Values estimated by a neural network for real and hypothetical materials (not simulated directly).

With ML-DFT (r2SCAN), we obtain for Li₂CdPt₂O₆ (C2/m) a CBM effective mass of 1.4 m₀.
With ML-r²SCAN+rVV10, we obtain for TlSn₂Br₅ (I4/mcm) a CBM effective mass of 0.5 m₀.
Calculations on CaScAsF₂ (P3m1) with ML-DFT (r2SCAN) yield a CBM effective mass of 0.8 m₀.
With ML-r²SCAN+rVV10, we obtain for MgAl₂Cl₈ (C2/m) a CBM effective mass of 0.5 m₀.